Machine-learning estimates, not calculations

Formula  Space group  Case  Theory  Result
gallium nitride  -  Al-for-Ga substitution next to Cl in an interstitial position  ML-predicted DFT-HSE06  E_bind (energy cost of separating the pair) for Al_Ga× + Cl_i• ⇌ (Al_Ga–Cl_i)• 0.26 eV
α-aluminum oxide  -  Li-for-Al substitution next to F in an interstitial position  ML-DFT-HSE06  E_bind (energy cost of separating the pair) for Li_Al′′ + F_i× ⇌ (Li_Al–F_i)′′ 0.76 eV
zinc blende ZnS  -  As-for-S substitution next to a Nb-for-Zn substitution  ML-DFT-HSE06  E_bind (energy cost of separating the pair) for As_S× + Nb_Zn• ⇌ (As_S–Nb_Zn)• 0.43 eV
alpha-quartz germania  -  Br-for-O substitution next to F in an interstitial position  ML-DFT-HSE06  E_bind (energy cost of separating the pair) for Br_O• + F_i• ⇌ (Br_O–F_i)•• -0.16 eV
2H-molybdenum disulphide  -  Sr-for-Mo substitution next to O in an interstitial position  surrogate DFT-HSE06  E_bind (energy cost of separating the pair) for Fermi energy at mid-gap 0.36 eV
gallium arsenide  -  N-for-As substitution next to vanadium in an interstitial position  estimated DFT-HSE06  E_bind (energy cost of separating the pair) for N_As× + vanadium_i• ⇌ (N_As–vanadium_i)• 0.35 eV
monoclinic ZrO2  P21/c  Ca on Zr's site next to Na on Zr's site  ML-DFT-HSE06  E_bind (energy cost of separating the pair) for Ca_Zr× + Na_Zr• ⇌ (Ca_Zr–Na_Zr)• 1.03 eV
silicon  -  Al at a substitutional site next to Cl in an interstitial position  estimated DFT-HSE06  E_bind (energy cost of separating the pair) for neutral pair from neutral constituents 2.07 eV
4H-silicon carbide  -  Br-for-Si substitution next to a Cl-for-Si substitution  ML-predicted DFT-HSE06  E_bind (energy cost of separating the pair) for Fermi energy at mid-gap 0.74 eV
h-BN  P63/mmc  B on N's site next to Ta on B's site  ML-estimated DFT-HSE06  E_bind (energy cost of separating the pair) for B_N′′ + Ta_B× ⇌ (B_N–Ta_B)′′ 2.18 eV
aluminum nitride  -  Cd-for-Al substitution next to a Sc-for-Al substitution  ML-predicted DFT-HSE06  E_bind (energy cost of separating the pair) for neutral pair from neutral constituents 0.07 eV
monoclinic hafnia  #14  Ta-for-Hf substitution next to a Ti-for-Hf substitution  surrogate DFT-HSE06  E_bind (energy cost of separating the pair) for Ta_Hf• + Ti_Hf× ⇌ (Ta_Hf–Ti_Hf)• 0.08 eV
bixbyite indium(III) oxide  -  C-for-O substitution next to an Y-for-In substitution  ML-estimated DFT-HSE06  E_bind (energy cost of separating the pair) for Fermi energy at mid-gap -0.03 eV
IGZO  #10  Sr-for-In substitution next to a Ta-for-In substitution, ordered alloy phase  ML-estimated DFT-HSE06  E_bind (energy cost of separating the pair) for Sr_In′ + Ta_In•• ⇌ (Sr_In–Ta_In)• 0.81 eV
beta-gallium(III) oxide  -  As-for-Ga substitution next to an In-for-Ga substitution  ML-estimated DFT-HSE06  E_bind (energy cost of separating the pair) for neutral pair from neutral constituents 0.05 eV
indium phosphide  -  Ta-for-In substitution next to an Y-for-In substitution  ML-predicted DFT-HSE06  E_bind (energy cost of separating the pair) for Ta_In• + Y_In× ⇌ (Ta_In–Y_In)• 0.06 eV
disilicon dinitride oxide  #36  Sr-for-Si substitution next to a Ti-for-Si substitution  surrogate DFT-HSE06  E_bind (energy cost of separating the pair) for Sr_Si× + Ti_Si× ⇌ (Sr_Si–Ti_Si)× 0.87 eV
α-quartz silica  -  Ge-for-Si substitution next to Fe in an interstitial position  estimated DFT-HSE06  E_bind (energy cost of separating the pair) for Fermi energy at the conduction band edge 0.98 eV
HfZrO4  Pc  C on Hf's site next to Ta on Hf's site, an ordered alloy  ML-DFT-HSE06  E_bind (energy cost of separating the pair) for C_Hf••• + Ta_Hf• ⇌ (C_Hf–Ta_Hf)•••• 0.14 eV
zinc blende Si0.5Ge0.5  #216  B-for-Si substitution next to a Cd-for-Ge substitution, ordered alloy phase  ML-predicted DFT-HSE06  E_bind (energy cost of separating the pair) for neutral pair from neutral constituents 0.43 eV
hexagonal lanthana  #164  As-for-O substitution next to a F-for-O substitution  ML-estimated DFT-HSE06  E_bind (energy cost of separating the pair) for Fermi energy at mid-gap 0.37 eV
zinc-blende GaP  F-43m  Na on Ga's site next to interstitial Mn  ML-estimated DFT-HSE06  E_bind (energy cost of separating the pair) for Fermi energy at mid-gap 1.44 eV
β-Si3N4  P63/m  Nb on Si's site next to P on Si's site  ML-predicted DFT-HSE06  E_bind (energy cost of separating the pair) for Nb_Si′ + P_Si′′ ⇌ (Nb_Si–P_Si)′′′ 0.99 eV
ceria (CeO2)  Fm-3m  C on O's site next to Zn on Ce's site  ML-predicted DFT-HSE06  E_bind (energy cost of separating the pair) for Fermi energy at mid-gap 3.38 eV